Rough figures, taken from calculations and perturbed at random.

Note that the approximate HSE06 segregation energy (from the interior of Si0.5Ge0.5) for Mg incorporated on Ge or Si sites at the boundary between the Si0.5Ge0.5 layer and the underlying Si(111) (2D concentration of 1.95×10¹⁴ atoms per cm²) (remark: the alloy is an ordered stand-in) is 0.06 eV.
Approximate HSE06 predicts the segregation energy (from the interior of Si) for Se incorporated on Ge or Si sites at the boundary between the Si0.75Ge0.25 layer and the underlying Si(110) (2D concentration of 1.19×10¹⁴ atoms per cm²) (remark: the alloy is an ordered stand-in) to be about -0.02 eV.
For Te in place of As at the interface of In0.5Al0.5As on In0.5Ga0.5As(001) (1.44×10¹⁴ per cm²), the approximate HSE06 segregation energy (from the interior of In0.5Al0.5As) is about -0.18 eV.
Next is the Ge/Si0.25Ge0.75(001) heterojunction with an interfacial Ge or Si atom replaced by Pb (2D concentration of 0.79×10¹⁴ atoms per cm²) (remark: the alloy is an ordered stand-in), where approximate r²SCAN puts the segregation energy (from the interior of Si0.25Ge0.75) at -0.01 eV.
For Se substituting for As at the Al0.25Ga0.75As/GaAs(001) heterointerface (2D concentration of 1.56×10¹⁴ atoms per cm²), the segregation energy (from the interior of GaAs) expected from approximate HSE06 is about 0.01 eV.
As for the Ge/Si(110) heterojunction with Bi on an interfacial Ge or Si site (2D concentration of 1.59×10¹⁴ atoms per cm²), the segregation energy (from the interior of Si) with approximate HSE06 comes out at about 0.0 eV.
For an interstitial H atom at the GaAs-on-Ge(001) interface (2D concentration of 1.55×10¹⁴ atoms per cm²) (remark: another sort of site lies lower), the segregation energy (from the interior of Ge) at the approximate HSE06 level of theory is about -0.14 eV.
[approximate r²SCAN] The segregation energy (from the interior of GaAs) for interstitial F at the Al0.5Ga0.5As/GaAs(001) interface (2D concentration of 0.78×10¹⁴ atoms per cm²) is -0.73 eV.
When Na as an interstitial at the interface of Ge on Si0.25Ge0.75(001) (1.59×10¹⁴ per cm²) (remark: the alloy is an ordered stand-in) is treated with approximate r²SCAN, the segregation energy (from the interior of Si0.25Ge0.75) is about 0.0 eV.
At the approximate HSE06 level, the segregation energy (from the interior of Si) for Mg incorporated on Ge or Si sites at the boundary between the Si0.75Ge0.25 layer and the underlying Si(110) (2D concentration of 1.19×10¹⁴ atoms per cm²) (remark: another sort of site lies lower; the alloy is an ordered stand-in) is about -0.25 eV.
At the approximate r²SCAN level, the segregation energy (from the interior of Ge) for Sn in place of Ge or Si at the interface of Ge on Si(001) (0.84×10¹⁴ per cm²) is 0.02 eV.
Density functional theory with approximate r²SCAN puts the segregation energy (from the interior of Si) for thallium occupying germanium or silicon sites at the interface of silicon grown on (001)-oriented Si0.75Ge0.25 (2D concentration of 1.66×10¹⁴ atoms per cm²) (remark: the alloy is an ordered stand-in) at about -0.13 eV.
Turning to the Ge/Si(111) heterojunction with Pb on an interfacial Ge or Si site (2D concentration of 1.95×10¹⁴ atoms per cm²), the approximate r²SCAN segregation energy (from the interior of Si) amounts to about -0.1 eV.
Approximate r²SCAN puts the segregation energy (from the interior of Si) for the Ge/Si(110) heterojunction with In on an interfacial Ge or Si site (2D concentration of 1.59×10¹⁴ atoms per cm²) at about -0.40 eV.
If you need the segregation energy (from the interior of In0.5Al0.5As) for Al- or In-site Fe at the In0.5Al0.5As-on-InP(001) interface (2D concentration of 1.43×10¹⁴ atoms per cm²), approximate HSE06 gives about -0.2 eV.
The segregation energy (from the interior of Al0.25Ga0.75As) for Al- or Ga-site Sc at the Al0.25Ga0.75As-on-GaAs(001) interface (2D concentration of 1.56×10¹⁴ atoms per cm²), according to approximate r²SCAN, is 0.00 eV.
